Q: What does ML-DFT (r2SCAN) give for LiTl$_2$Cd$_2$RhO$_6$ [C2/m]?
A: The Drude plasma frequency is 1.14 eV.